The ML-estimated longitudinal speed of sound of Ca2EuSb2 lies near 3.85 km·s⁻¹.